Properties predicted by machine learning for known or invented materials (not calculations)

Within ML-DFT-r2SCAN, Ta$_4$Nb$_4$NiBeGe$_2$ in P4/nbm is found to have a shear modulus of 117 GPa.

Pd$_2$IrSn$_3$ in R3m was studied in ML-DFT-r2SCAN, where its shear modulus equals 41 GPa.

Within ML-r2SCAN+U, CoSnNbO$_6$ in Pnc2 is found to have a shear modulus of 101 GPa.

KB$_2$PTe$_2$ in R$\bar{3}$m was studied in ML-r2SCAN+rVV10, where its shear modulus equals 19 GPa.

SrBiGaTiO$_6$ in R3 was studied in ML-r2SCAN+U, where its shear modulus equals 66 GPa.

Within ML-DFT-r2SCAN, Ga$_3$Ge$_2$As$_2$ in R3 is found to have a shear modulus of 34 GPa.

Ga$_4$Sb$_5$ in Pnnm was studied in ML-DFT-r2SCAN, where its shear modulus equals 27 GPa.

YMg$_2$Cu$_6$ in P6/mmm was studied in ML-DFT-r2SCAN, where its shear modulus equals 31 GPa.

Sc$_3$Mn$_5$Al$_{13}$ in Cmce was studied in ML-DFT-r2SCAN, where its shear modulus equals 71 GPa.

MgFe6Al5 in Immm was studied in ML-DFT-r2SCAN, where its shear modulus equals 64 GPa.

Within ML-DFT-r2SCAN, Zr$_2$V$_4$Co$_3$C$_3$ in C2/c is found to have a shear modulus of 112 GPa.

BrAlSe$_2$ in Pm was studied in ML-r2SCAN+rVV10, where its shear modulus equals 10 GPa.

Within ML-DFT-r2SCAN, Ge2ON2 in P-1 is found to have a shear modulus of 79 GPa.

Y$_2$Zn$_3$Ge in Fmmm was studied in ML-DFT-r2SCAN, where its shear modulus equals 57 GPa.

Within ML-DFT-PBEsol, MgSnAs in P4/nmm is found to have a shear modulus of 23 GPa.

GaSi in F$\bar{4}$3m was studied in ML-DFT-r2SCAN, where its shear modulus equals 22 GPa.